Wherever a method is named below, the value is a machine-learned estimate of what it would give, not a calculation or measurement. Some random noise has been added.

The ML-predicted DFT (r2SCAN) number for the work of separation (relaxed, with the impurity staying on whichever surface gives the lower energy) of TiN(001) in contact with PtSi(111) across an interface containing S at 0.17 monolayer coverage (remark: not checked against measurements) is 0.3 J/m².
As for substitutional Se at the Si(111) face beneath a layer of Mo (remark: an idealized interface), the segregation energy (final minus initial energy as the dopant leaves the semiconductor interior for the best interface site) with ML-predicted DFT (r2SCAN) comes out at -2.2 eV.
System: Sb(0001) on Mo-terminated Mo3Si(001) with B at a coverage of 1.17 ML where the two meet (remark: this method has passed no lab check, and failed one on pairs that react); functional: ML-predicted r²SCAN+rVV10; film-substrate work of separation (including relaxation, with the impurity remaining on the surface where it is more stable): 1.6 J/m².
Based on ML-predicted hybrid DFT (HSE06), the incremental interstitial binding energy for the complex formed when interstitial Fe joins the Zn2V cluster in diamond-cubic Ge (remark: all defects neutral) is estimated at 2.4 eV.
